Crystal	Symmetry	Method	Remark	Result
largely disordered BaRu/a-Al₂O₃ gate stack, interfacial oxygen 4.5 nm⁻²	-	ML-r2SCAN	a learned potential made the glass; this method failed a lab check	WF_eff 3.00 eV
RbCuF5	P-1	ML-r2SCAN	-	electron effective mass m* 1.78 m_e
Ra₂HfTiO₆	P2₁	ML-r2SCAN	-	static εr 52.2
MnF₂ (110)/PtS (110) interface	-	ML-r2SCAN+rVV10	this method failed a lab check	work of separation W_sep 0.85 J/m²